crystal; space group; case; functional; remark; result
SrHf0.75Ti0.25O3/Ba0.5Sr0.5Zr0.75Sn0.25O3 on BiGaO3(001); -; -; an ML model of a dielectric-dependent hybrid + SOC; this method failed a lab check; conduction band offset (second layer relative to the first layer) 0.89 eV
CsSbSe2; P-1; -; ML-r²SCAN+rVV10; -; effective mass of electrons 0.81 m0
Ir(001) on B-ended ReB2(0001) (rhenium diboride structure); -; -; ML-r²SCAN+rVV10; this method failed a lab check; work of separation 4.39 J/m²
Gd4B6O15; C2/c; -; ML-r2SCAN; without LO-TO splitting; ω_max(Γ) 1273 cm⁻¹
Na4MgWO6; P-31m; -; ML-r²SCAN, quasi-harmonic to first order; -; α_V/3 at 300 K (r2SCAN) 17.9 10⁻⁶/K
Sr2CrMoO6; Pm; neutral O vacancy, O-rich; ML-r2SCAN; -; formation energy E_f 4.89 eV
Mn2Ni4BaAl; P4/mmm; (112) surface; ML-r2SCAN; -; specific surface energy 1.07 J/m²
β′-TaRu(101) on a cubic Si(110) substrate; -; -; ML-r²SCAN+rVV10 with HSE06 band edges; this method failed a lab check; Φ_Bn 0.52 eV
Pt4Zn3Ca; I4/mmm; (114) face; an ML model of the study of adsorption in HSE06 (starting from r²SCAN+rVV10's structures); -; energy of adsorption of CO from the Heyd–Scuseria–Ernzerhof (HSE06) functional -1.61 eV
K3AuS2; Immm; -; ML-r²SCAN+rVV10; without LO-TO splitting; ω_max(Γ) 325 cm⁻¹
melt-quenched amorphous Sb-Se-La (16 at.% Se and 11 at.% La, balance Sb); -; -; an ML model of a learned potential; -; dens. 5.88 g cm⁻³
YAsO4 (yttrium orthoarsenate); I4_1/amd; neutral O vacancy, O-rich regime; ML-r2SCAN; -; formation energy E_f 3.09 eV
Au2ZnSiS2Se2; C2; -; ML-r2SCAN; -; bulk modulus B_0 32.9 GPa
K3ScSe3; R3; (0001) surface; ML-r²SCAN+rVV10; -; valence band maximum below the vacuum level 3.66 eV
KNa4In2Br11; C2; -; ML-r²SCAN+rVV10; -; enthalpy of formation -1.46 eV per atom
V2Ga5/CdSe(0001) Schottky contact; -; -; ML-r2SCAN; -; interfacial energy 0.84 J/m²
SrIrSbO6; P-31c; Ir-site Tm; an ML model of the study of a defect (r²SCAN, against HSE06's band edges); further charges may be stable; energy of formation of the defect with the Fermi energy at the gap centre, in the growth limit that favours it 2.82 eV
Y3Sn12Ni; P4/mmm; -; ML-r2SCAN; -; plasma frequency ω_p 4.63 eV
melt-quenched amorphous Al21.9Si18O42.7N17.4; -; -; ML-r²SCAN+rVV10; a learned potential made the glass; energy of formation from the elements -2.48 eV per atom
Ni2TiAl; R3; -; ML-r2SCAN; without LO-TO splitting; ω_max(Γ) 348 cm⁻¹
Li3Ta3Nb3As2Ru3Au; P2_1; -; ML-HSE06; -; predicted E_g 0.77 eV
Ti5Ni4Ru; P4/nbm; -; ML-r2SCAN; -; shear modulus G 51 GPa
BaAgZn3; P-6; -; ML-r2SCAN; -; enthalpy of formation -0.17 eV per atom
cubic ZnSe(100) covered by stannite Cu2CdSnTe4(001); -; -; ML-r²SCAN+rVV10; this method failed a lab check; work of separation 0.89 J/m²
ordered Sr0.5Ba0.5F2; I4_1/amd; (101) face; ML-r2SCAN; -; specific surface energy 0.50 J/m²
BaCa2Te3O9; C2/c; interstitial Ca; ML-HSE06; further charges may be stable; charge-state transition level (+1/0) referenced to the VBM 3.00 eV
ScZrPt6; Cmm2; -; ML-r2SCAN; -; shear modulus G 95 GPa
Rh(111) on CaF2(111) (fluorite structure); -; -; ML-r²SCAN+rVV10; this method failed a lab check; work of separation 0.56 J/m²
B2TeSeO9; P3_112; (2-1-13) face; ML-r2SCAN; -; valence band maximum below the vacuum level 7.93 eV
Zr2Cu/AlN(000-1) Schottky contact; -; -; ML-r²SCAN with HSE06 band edges; this method failed a lab check; Φ_Bn 1.18 eV
Mo2C/ZnTe(001) Schottky contact; -; -; ML-r2SCAN; -; interfacial energy 1.77 J/m²
V3Ge2Pt; P4/mmm; -; ML-r2SCAN; -; bulk modulus B_0 148 GPa